A machine-learned model estimated all of the following values to approximate the stated functional; they are not calculations or measurements. Some random noise has been added.

Method: ML-estimated r2SCAN+rVV10; property: relaxed separation work; structure: an interface holding Cr at a dose of 7.6e14 cm^-2 between Cu(001) and B-ended aluminium diboride-type TiB2(0001) (remark: this method has passed no lab check, and failed one on pairs that react); value: about 3.8 J/m².
The ML-estimated HSE06 data give the pairwise binding energy for an added Fe atom on top of the layer trapped at a vacant Mo site in monolayer MoTe2 (remark: all defects neutral) as 2.5 eV.
With exchange and correlation described by ML-estimated HSE06, the total binding energy for a dopant-vacancy complex of composition PSb2V in Ge (Fd-3m) (remark: all defects neutral) is 4.3 eV.
The impurity-modified work of separation that ML-estimated r2SCAN+rVV10 assigns to the interface between CuAu(101) and YOF(0001) (rhombohedral oxyfluoride structure) containing 2.4 Al atoms per square nanometre (remark: this method failed a lab check: a work of adhesion's change between two substrates) is 0.72 J/m2.
The value we adopt for the ML-estimated r2SCAN relaxed work of separation of the Ta(110)/ZrN(001) (rock salt structure) interface after the addition of 0.93 ML of H (remark: not checked against measurements) is 1.1 J/m2.
Within ML-estimated HSE06, the pair binding energy (neutral charge states, negative if unbound) for the nearest-neighbour configuration of Br on the Ge sublattice and an interstitial Na atom in SiGe, ordered as zinc blende (the real alloy is random) comes to 1.2 eV.
Next is substitutional Cr on the Sn site and Nb on the Sn sublattice in adjacent positions in the SnO2 (P42/mnm) lattice, where ML-estimated HSE06 puts the defect-pair binding energy (all species neutral, positive for attraction) at 1.8 eV.
With the ML-estimated r2SCAN functional, the dopant segregation energy for the Na interstitial at the RhGe/Si(001) interface (remark: an idealized interface) works out to -2.21 eV.
The best-site segregation energy (interface minus semiconductor interior) for a single Sc interstitial at the interface that Ge(001) forms with Ag (fcc) (remark: an idealized interface), according to ML-estimated r2SCAN, is about -2.07 eV.
The impurity-modified work of separation that ML-estimated r2SCAN assigns to a layer of Al3Sc(111) on a substrate of WSi2(001) (molybdenum disilicide structure) with B at 7.3 atoms per nm² sandwiched between them (remark: not checked against measurements) is 2.2 J/m².
When YSe on Si(001) with the Al_i defect at the interface (remark: an idealized interface) is treated with ML-estimated r2SCAN, the solute segregation energy (energy with the dopant at its preferred interface site less that with it in the semiconductor) is -2.2 eV.
Within the ML-estimated HSE06 approximation, the defect-defect binding energy for an adsorbed Mn atom and a single Ni adatom in adjacent positions in the monolayer WSe2 lattice (remark: all defects neutral) takes the value about 2.25 eV.
